These calculated values have been blurred a little, so none is exact

* 4H-SiC, C on Si's site next to interstitial O: approximate HSE06 (remark: C_Si–O_i can rearrange into a lower defect) binding energy (positive if they attract) (Fermi level at mid-gap) 1.04 eV
* wurtzite AlN (P63mc), one O atom in place of a host N atom as a nearest neighbour of the Al vacancy: approximate HSE06 (remark: v_Al can rearrange into a lower defect) energy released by the reaction O_N(+1) + v_Al(-3) → O_N–v_Al(-2) 2.99 eV